These calculated values have been blurred a little, so none is exact.

According to approximate HSE06+SOC, the barrier height for holes going from Zn0.875Cd0.125S0.5625Te0.4375 to Hg0.375Zn0.625S0.4375Se0.5625 for the Zn0.875Cd0.125S0.5625Te0.4375/Hg0.375Zn0.625S0.4375Se0.5625 heterojunction on a (001) Cd0.5625Mg0.4375S substrate equals 0.20 eV.
With approximate HSE06, the E_bind (Zr_Al′ + Zr_Al′ → (Zr_Al–Zr_Al)′′, energy released on pairing) for Zr on Al's site next to Zr on Al's site in wurtzite AlN (P63mc) is 1.02 eV.
Note on Ti on Hf's site next to interstitial H in HfSiO4 (I41/amd): (0/-2) level's depth below the conduction band minimum with approximate HSE06 is 1.58 eV.
The approximate HSE06 prediction for the E_bind (neutral defects, energy released on pairing) of a complex of a hydrogen interstitial defect and a substitutional calcium impurity at the zirconium site in monoclinic ZrO2 (remark: the host may rearrange around Ca_Zr(0)) is about 4.22 eV.
For a system consisting of C in the Pd matrix (T = 900 K), the approximate r2SCAN strongest segregation energy is about -0.31 eV.
